## (010)-oriented Ag1 F5 Ge1 surface (C2/c, no. 15), from the bulk band edges
ML-HSE06 results
ionization energy: 8.41 eV

## (201)-oriented Cu1 Pr1 Te2 surface (Pnma, no. 62), from the bulk band edges
ML-r²SCAN results
remark: 4f levels left out
ionization energy: 4.71 eV

## KSbB2O6 (Cc), (100) surface, from the bulk band edges
ML-r²SCAN results
ionization energy: 7.32 eV

## (100)-oriented H1 S1 Sc1 surface (P213, no. 198), from the bulk band edges
ML-HSE06 results
ionization energy: 5.91 eV

## (10-10)-oriented Br10 Mn1 Rb6 Sn1 surface (P63, no. 173), from the bulk band edges
ML-r²SCAN results
ionization energy: 4.73 eV

## (113)-oriented C3 Na3 O9 Y1 surface (Ama2, no. 40), from the bulk band edges
ML-HSE06 results
ionization energy: 7.10 eV

## KAg3ZrS4 (P-43m), (221) surface, from the bulk band edges
ML-r²SCAN+rVV10 results
ionization energy: 4.68 eV

## MgHg2S3 (Imm2), (100) surface, from the bulk band edges
ML-HSE06 results
ionization energy: 6.47 eV

## (310)-oriented Cl1 F5 surface (I4, no. 79), from the bulk band edges
ML-r²SCAN results
ionization energy: 9.53 eV

## (111)-oriented Au1 O4 Sb1 surface (C2/c, no. 15), from the bulk band edges
ML-HSE06 results
ionization energy: 8.69 eV

## (100)-oriented Bi2 O2 Te1 surface (C2/c, no. 15), from the bulk band edges
ML-HSE06 results
ionization energy: 4.60 eV

## (100)-oriented Be4 Li1 P3 surface (I-4m2, no. 119), from the bulk band edges
ML-HSE06 results
ionization energy: 5.05 eV